Estimated by a model fitted to DFT

ML-estimated HSE06 hybrid DFT predicts that Nb on Ga's site next to interstitial N in wurtzite GaN (P63mc) has a pair binding energy (neutral pair from neutral constituents, isolated defects minus complex) of 2.04 eV.
ML-estimated HSE06 hybrid DFT gives La on a lattice site next to an interstitial vanadium atom in diamond cubic Si a pair binding energy (La_Si× + vanadium_i• ⇌ (La_Si–vanadium_i)•, isolated defects minus complex) of 1.23 eV.
surrogate HSE06 hybrid DFT gives the Ge_Si–S_Si center in beta-SiC a pair binding energy (Fermi level at the conduction band minimum, isolated defects minus complex) of -0.04 eV.
surrogate HSE06 hybrid DFT predicts that the B_Hf–Si_Hf center in polar orthorhombic HfO2 (Pca2_1) has a pair binding energy (neutral pair from neutral constituents, isolated defects minus complex) of 0.98 eV.